A fitted model's guesses for real and hypothetical materials (not calculations)

Task: estimate the ML-r²SCAN result for trigonal CsNaPtF6 in P312.
Answer: electron band mass 16.8 m₀

Q: What does ML-r²SCAN with HSE06 band edges give for a chlorine atom occupying an oxygen lattice site (Cl_{O}) in orthorhombic C4H8BrNO2 in P212121 (in the growth regime where the defect forms most readily) (remark: further charges may be stable)?
A: The formation energy (E_F = E_g/2) is 2.40 eV.

Task: estimate the ML-r²SCAN result for monoclinic In2WO5 in C2/c.
Answer: electronic part of the relative permittivity at the r²SCAN level 6.66

Q: What does ML-r²SCAN give for tetragonal SrCrN2 in P4/nmm?
A: The plasma frequency is 2.21 eV.

Task: estimate the ML-r²SCAN+U result for orthorhombic Li2MnVF6 in Pbcm.
Answer: m_h* 27.3 m₀

Q: What does ML-r²SCAN give for Cu2GaBTe4 in Cc (temperature: 300)?
A: The r2SCAN-BTE orientationally averaged lattice thermal conductivity at room temperature in the isotopically pure limit is 8.4 W m⁻¹ K⁻¹.

Q: What does ML-r²SCAN give for monoclinic Ca3V2In3 in C2/m?
A: The bulk modulus K is 43.9 GPa.

Q: What does ML-r²SCAN+rVV10 with HSE06 band edges give for P6322 Ni3N(0001) on P21/c As2S3(010) (remark: this method failed a lab check)?
A: The n-type barrier height is 1.50 eV.

Q: What does ML-r²SCAN give for tetragonal K5Fe8Te10 in I4/m?
A: The static dielectric constant is 14.5.

Q: What does ML-r²SCAN+rVV10 give for Si0.84B0.1Ba0.06O0.359N1.021 glass (remark: a learned potential made the glass)?
A: The Young modulus is 171 GPa.

Task: estimate the ML-r²SCAN+U result for triclinic BaMn2(PO4)3 in P-1.
Answer: bulk modulus K 77 GPa

Task: estimate the ML-HSE06 result for amorphous Sb65Al31Sr4 oxide (remark: a learned potential made the glass).
Answer: estimated electronic gap counting tail states 3.78 eV

Q: What does ML-r²SCAN give for a neutral Li vacancy in Li5Zn15Te3 in P-3 (Li-rich)?
A: The formation energy E_f is 1.12 eV.

Q: What does ML-r²SCAN+U give for trigonal BaSrV3O8 in P31m (remark: without LO-TO splitting)?
A: The top zone-centre optical mode is 864 cm⁻¹.

Task: estimate the ML-r²SCAN+rVV10 result for orthorhombic Tl2Na4(O2)3 in Pbca.
Answer: formation enthalpy -1.18 eV atom⁻¹

Q: What does ML-r²SCAN+rVV10 give for the (010) surface of BiSCl in Cmcm?
A: The IP is 6.83 eV.

Task: estimate the ML-r²SCAN result for the (101) surface of GeO2 in P41212.
Answer: IP 8.03 eV

Task: estimate the ML-r²SCAN result for K2AgAuF6 in Fm-3m.
Answer: electron band mass 0.90 m₀

Task: estimate the ML-r²SCAN result for tetragonal Zr2Nb3In in P4/mmm.
Answer: estimated electronic band gap 0.00 eV

Q: What does ML-r²SCAN give for hexagonal CrIr12Zn3 in P6322?
A: The plasma frequency is 3.72 eV.

Q: What does ML-r²SCAN give for crystalline OsRu on top of a-HfO2 (remark: a learned potential made the glass; this method failed a lab check)?
A: The effective work function is 4.62 eV.

Q: What does ML-r²SCAN give for monoclinic Ba3Ir2Ga in P21/c?
A: The plasma frequency is 1.42 eV.

Task: estimate the ML-r²SCAN result for triclinic Ba3Ra2GeO7 in P-1.
Answer: static dielectric constant 23.1

Q: What does ML-r²SCAN+rVV10 give for triclinic Si26H10F2N4O2 in P-1?
A: The electron band mass is 0.83 m₀.